Machine-learning estimates, not calculations

ML-predicted r2SCAN+rVV10 gives P63/mmc Nb2AlC(0001) on Fd-3m LaRh2(111) a W_sep of 3.37 J/m². ML-predicted r2SCAN+rVV10 predicts that GeTe(110) [Fm-3m] deposited on KLaS2(10-14) [R-3m] has a W_sep of 0.45 J/m².